Machine-learning estimates, not calculations

At the estimated HSE06 level, P on Si's site next to interstitial Na in α-quartz SiO2 shows an association energy for P_Si(-1) + Na_i(+1) → P_Si–Na_i(0) of 1.98 eV.
At the estimated hybrid DFT (HSE06) level, the complex formed by substitutional Se on the C site and substitutional vanadium on the Si site in 4H-SiC (remark: shallow levels aren't counted) shows a trap level E_t − E_v (3+/2+) of 0.2 eV.
At the ML-predicted HSE06 level, one Sr atom in place of a host Hf atom in the first coordination shell of the Mn interstitial in m-HfO2 (remark: shallow levels aren't counted) shows a thermodynamic charge transition level (+1/0) from the valence band of 2.51 eV.
At the ML-HSE06 level, the C_N-Co_i pair in wurtzite AlN shows a binding energy (positive if they attract) (C_N(0) + Co_i(+1) → C_N–Co_i(+1)) of 1.87 eV.
At the ML-estimated r2SCAN level, vacancy-mediated Mg_Zr (V_Zr partner) in the -6 charge state in ZrO2 in P42/nmc (tetragonal) shows a migration energy of 2.6 eV.
At the surrogate HSE06 level, a complex of Nb occupying one Mo site and a single Ga atom replacing S at nearest-neighbour separation in bulk 2H-MoS2 shows a neutral binding energy of 0.83 eV.
At the ML-estimated HSE06 level, a complex of substitutional fluorine on the oxygen sublattice and nitrogen in place of one oxygen atom in wurtzite BeO in P63mc shows a binding energy of the neutral pair of 6.4 eV.
According to ML-predicted HSE06, Ge interstitial carrying total charge +4 in GaAs in F-43m (zinc-blende) has a migration enthalpy of 1.69 eV.
At the ML-r2SCAN level, the interstitial B atom with charge +1 in LiTaO3 (rhombohedral) shows a migration barrier of 1.25 eV.
According to ML-HSE06, a nearest-neighbor pair of an extra, interstitial Co atom and Ba at a Cu site in cuprite Cu2O has a binding energy associated with Ba_Cu(+1) + Co_i(-1) → Ba_Cu–Co_i(0) of 0.75 eV.
According to ML-estimated HSE06, Be in interstitial configuration carrying total charge +2 in GeO2 in P42/mnm (rutile) has a migration barrier of 0.64 eV.
According to ML-estimated HSE06, the 1NN complex of Ag occupying one Zn site with Al occupying one Zn site in zinc-blende ZnTe has a binding energy (positive if they attract) (Fermi level at mid-gap) of 0.37 eV.
At the surrogate r2SCAN level, As(i)(+1) in bixbyite Y2O3 shows a hopping barrier for long-range diffusion of 1.02 eV.
According to ML-predicted HSE06, a single N interstitial paired with one I atom in place of a host N atom at nearest-neighbour distance in wurtzite GaN has a reaction energy gain for I_N(+2) + N_i(+1) → I_N–N_i(+3) of -2.22 eV.
At the surrogate HSE06 level, the N_Si-Ni_Ge complex in zinc-blende SiGe in F-43m (an ordered alloy) shows a binding energy (positive if they attract) (N_Si(0) + Ni_Ge(-1) → N_Si–Ni_Ge(-1)) of 1.28 eV.
According to estimated HSE06, the Sb_Al-V_As pair in zinc-blende AlAs has a binding energy (positive if they attract) (Sb_Al(+1) + v_As(-1) → Sb_Al–v_As(0)) of 1.94 eV.
According to ML-HSE06, Be on the Si sublattice with the Ti_Hf substitutional defect as its nearest neighbour in HfSiO4 in I41/amd (remark: shallow levels aren't counted) has a transition level below conduction band (+1/0) of 6.68 eV.
At the estimated r2SCAN level, S hopping via vacancies in ZrSiO4 in I41/amd (zircon-type, on O's site, paired with a vacancy of O, charge 0) shows a kinetic barrier to long-range diffusion of 4.02 eV.
According to ML-estimated r2SCAN, the Ru interstitial with charge +1 in wurtzite ZnO has a diffusion barrier of 0.86 eV.
At the estimated HSE06 level, the P_O-Cr_i complex in Si2N2O in Cmc21 shows an energy gain upon P_O(-1) + Cr_i(+1) → P_O–Cr_i(0) of 1.67 eV.
According to surrogate r2SCAN, vacancy-assisted Fe on Mg sites (with V_Mg) with charge -2 in rock-salt MgO has a kinetic barrier to long-range diffusion of 2.1 eV.
According to estimated HSE06 hybrid DFT, interstitial vanadium diffusion in diamond-cubic Si (singly positive) has a migration barrier of 1.24 eV.
According to ML-r2SCAN, Mo on the N site paired with a N vacancy in TaN (WC-type) has a migration energy of 4.55 eV.
According to ML-predicted DFT-HSE06, C incorporated on the O sublattice paired with a vanadium interstitial defect in β-gallium sesquioxide in No. 12 has a binding energy (positive if they attract) (C_O(-2) + vanadium_i(+1) → C_O–vanadium_i(-1)) of 1.87 eV.
According to estimated HSE06, a nearest-neighbor pair of zinc replacing a zirconium atom and substitutional yttrium on the zirconium sublattice in HfZrO4 in Pc (an ordered alloy) has a binding energy evaluated at the conduction band's bottom of -0.35 eV.
According to estimated HSE06, As on In's site next to S on O's site in bixbyite In2O3 has a binding energy evaluated at mid-gap of 0.24 eV.
At the surrogate HSE06 level, a Ga vacancy beside Re replacing a Zn atom in InGaZnO4 in P2/m (an ordered alloy) (remark: shallow levels aren't counted) shows a ε(+2/+1) − E_V of 0.74 eV.
At the ML-estimated HSE06 level, Ni in interstitial configuration in charge state +1 in La2O3 (hexagonal) shows a migration enthalpy of 0.67 eV.
At the surrogate HSE level, a pair made of vanadium in an interstitial position and the Sc vacancy in cubic Sc2O3 in Ia-3 (remark: shallow levels aren't counted) shows a (3+/2+) triple donor level above the valence band of 0.52 eV.
According to ML-predicted HSE06, substitutional Ba on the Sn site immediately neighbouring a single Mo atom replacing Sn in rutile SnO2 in P42/mnm has a fixed-charge binding energy (q = +2) of 0.72 eV.
According to estimated r2SCAN, As substituting Ru and migrating via a Ru vacancy in Ru in P63/mmc (hcp) has a diffusion barrier of 1.95 eV.
At the ML-predicted HSE06 level, F on O's site next to Y on Ce's site in fluorite CeO2 shows a binding energy (Fermi level at mid-gap) of 0.35 eV.